Task: estimate the ML-DD-RSH-CAM result for Ta-site W in Ta2Pd3Se8 (Pbam, #55) (remark: further charges may be stable).
Answer: transition level above valence band (+1/0) 0.91 eV

Q: What does ML-r2SCAN+rVV10 give for (HfO2)0.791(Y2O3)0.099(ZrO2)0.11 glass (remark: a learned potential made the glass)?
A: The Young's modulus is 143 GPa.

Task: estimate the ML-r2SCAN+rVV10 result for a (001)-oriented surface of CsYFeS3 (Cmcm, #63).
Answer: surface energy 0.51 J/m2

Task: estimate the ML-r2SCANh result for Mn3Al3Si2N8 (P3m1, #156).
Answer: estimated band gap 1.27 eV